All results below come from a machine-learned surrogate that estimates what the named method would give; none is a calculation or measurement. Some random noise has been added.

Applied to the NiAl(110)-on-ZrC(001) interface carrying a sheet density of 4.5e14 chlorine atoms per cm² (remark: this method has passed no lab check, and failed one on pairs that react), ML-estimated r2SCAN+rVV10 gives the relaxed film-substrate work of separation as 0.4 J m⁻².
The ML-estimated r2SCAN+rVV10 work of separation after relaxation for the W(110)/WC-terminated W2C(110) junction incorporating 10.7 atoms of fluorine per square nanometre (remark: this method has passed no lab check, and failed one on pairs that react) is 1.24 J m⁻².
For a layer of TiN(001) on a substrate of Mo2C(111) with silicon at a dose of 1.2e15 cm^-2 sandwiched between them (remark: this method has passed no lab check, and failed one on pairs that react), ML-estimated r2SCAN+rVV10 gives the film-substrate work of separation (including relaxation, with the impurity remaining on the surface where it is more stable) as 1.3 J m⁻².
For Ag(111) on W-terminated WC(0001) with carbon at an areal density of 11.7 nm^-2 between them (remark: this method has passed no lab check, and failed one on pairs that react), the relaxed work of separation (impurity left on the energetically preferred surface) expected from ML-estimated r2SCAN+rVV10 is 1.9 J m⁻².
